GaAl3O6 (R-3), H_i
functional: an ML model of the study of a defect (r2SCAN, against HSE06's band edges)
remark: further charges may be stable
defect formation energy E_f (E_F at midgap, most favorable chemical potentials): 1.71 eV

BaMnCo3O9 (P-6c2)
functional: ML-r2SCAN+U
remark: without LO-TO splitting
ω_max(Γ): 732 cm^-1

WC(10-10) (P-6m2) on a MoTe2(0001) (P6_3/mmc) substrate
functional: ML-r2SCAN+rVV10
remark: this method failed a lab check
W_sep: 0.51 J/m2

Bi–GaN(000-1) interface
functional: ML-r2SCAN with HSE06 band edges
remark: this method failed a lab check
n-type barrier height: 1.64 eV

CeO2(110) (fluorite type) covered by Pb(111)
functional: ML-r2SCAN+rVV10
remark: this method failed a lab check
W_sep: 0.86 J/m2

Hf3Ti13AlSb8P3 (P63mc)
functional: ML-r2SCAN meta-GGA
remark: without LO-TO splitting
ω_max(Γ): 423 cm^-1

amorphous Co-B-Hf-Si (14 at.% B, 7 at.% Hf and 4 at.% Si, balance Co)
functional: ML-r2SCAN meta-GGA
remark: a learned potential made the glass
density (d): 9.16 g/cm^3

Ca2Ir (I4/mcm)
functional: ML-r2SCAN meta-GGA
estimated energy band gap: 0.00 eV

Zn4CrON4 (I-4)
functional: ML-r2SCAN+rVV10
lattice contribution to the thermal conductivity at 300 K (directional average, single isotope per element, r2SCAN + BTE): 21.1 W/m-K

Rh5Cd4Al (P4/mmm)
functional: ML-r2SCAN meta-GGA
bulk modulus B: 164 GPa

ZnxCd1−xSe (x = 0.625)/InxGa1−xAs (x = 0.5) heterostructure grown on InAs0.0625P0.9375(001)
functional: ML-HSE06+SOC
remark: this method failed a lab check
valence band discontinuity ΔE_v (positive if higher in Zn0.625Cd0.375Se): -0.80 eV

fcc copper, dilute In dopant
functional: ML-r2SCAN meta-GGA
solution energy referenced to the solute's elemental chemical potential: 0.38 eV